Machine-learning estimates.

- ordered Cd0.5Zn0.5S [P-4m2, no. 115], substitutional Ta impurity at the Zn site (Ta(Zn)): ML-HSE (remark: further charges may be stable) E(0/−1) - E_VBM 2.9 eV
- Cr11O15Cl3 [P-31m]: ML-r2SCAN+U effective mass (holes) 9 mₑ